Output of a DFT surrogate for possibly hypothetical materials (not simulated directly):

Formula & Space group & System & Functional & Remark & Result \\
\hline
TaCr2LaBa2O8 & P4/mmm & - & ML-r2SCAN+U & - & predicted band gap 0.25 eV \\
strontium mercury oxide (Sr3HgO4) & Cmmm & - & ML-r²SCAN & - & static permittivity 23.7 \\
cadmium zinc telluride (Cd4ZnTe5) & R3m & V_Zn[0] defect, Zn-rich growth conditions & ML-r2SCAN+rVV10 & - & defect formation energy 2.52 eV \\
Ba3In2Se6 & C2/c & (100) surface, from the bulk band edges & ML-HSE06 & - & ionization potential 5.23 eV \\
strontium aluminum rhodium oxide (Sr2AlRhO6) & P63mc & (11-20) surface & ML-r²SCAN & - & work function 5.57 eV \\
P-3m1 Ta2C(0001) on I41/a BaWO4(112), fit 3 & - & - & ML-r2SCAN+rVV10 & this method failed a lab check & work of separation 1.77 J/m² \\
copper zinc indium selenide (CuZn2InSe4) & I-42m & (102) surface & an ML model of the study of adsorption in HSE06 (starting from r2SCAN's structures) & - & adsorption energy of O by HSE06 2.51 eV \\
amorphous Ga0.63Sn0.37O1.69 & - & - & ML-r²SCAN & a learned potential made the glass & static dielectric constant 12.9 \\
interface of Ga0.5In0.5As with In0.375Al0.5Ga0.125As, coherently strained to (001)-oriented GaAs & - & - & ML-HSE06 + SOC & this method failed a lab check & electron barrier from the first layer into the second 0.51 eV \\
lithium niobium oxide (LiNbO3) & R3c & - & ML-r²SCAN & without LO-TO splitting & top optical phonon 893 cm⁻¹ \\
Sc-Zn-Ga compound Sc2Zn5Ga & Cmcm & (010) surface & ML-r²SCAN & - & work function 4.06 eV \\
amorphous Si–Ta–O (31.8 at.% Si, 1.3 at.% Ta and 66.9 at.% O) & - & - & an ML model of a learned potential & - & density 2.39 g/cm³ \\
Ge2Er2O7 in contact with GaAs & - & - & ML-r2SCAN with hybrid band edges & a learned potential made the glass; this method failed a lab check; 4f levels left out & electron barrier 1.36 eV \\
Nb/InP (110) Schottky junction & - & - & ML-r²SCAN & - & interface energy -0.68 J/m² \\
amorphous Si–Ca–P–O (24.3 at.% Si, 9.8 at.% Ca, 2.2 at.% P and 63.8 at.% O) & - & - & ML-r²SCAN & a learned potential made the glass & static dielectric constant 6.21 \\
strontium hafnium sulfide (Sr2Hf3S8) & C2/m & - & ML-r2SCAN and r2SCAN+rVV10 & - & static permittivity 16.9 \\
Rh & P-62m & (11-21) surface & ML-r²SCAN & - & surface energy 2.38 J/m² \\
film of α-Nd2S3 (101) on tetragonal AlInAs2 (100) [zincblende (110)] & - & - & ML-r2SCAN+rVV10 with HSE06 band edges & 4f levels left out & valence offset (film less substrate) -0.83 eV \\
beryllium iron oxide (BeFeO2) & R-3m & (01-12) surface, from the bulk band edges & ML-r²SCAN & - & ionization potential 4.00 eV \\
IrMgAuSb & R3 & (2-1-13) surface & ML-r2SCAN+rVV10 & - & work function 4.44 eV \\
Ti0.6Tm0.4O1.8 in contact with GaN & - & - & ML-r2SCAN with hybrid band edges & a learned potential made the glass; this method failed a lab check; 4f levels left out & electron barrier 0.90 eV \\
CaCO3 (10−14)–CuZn (110) interface & - & - & ML-r2SCAN+rVV10 & this method failed a lab check & work of separation 0.52 J/m² \\
actinium vanadium oxide (AcVO4) & I41/amd & O_i defect, Δμ at the growth limit of lowest defect ΔHf & ML-r2SCAN with HSE06 band edges & further charges may be stable & formation energy with Fermi level in mid gap 2.28 eV \\
Y2Ge3In (010) surface & Cmmm & - & ML-r²SCAN & - & work function 3.93 eV \\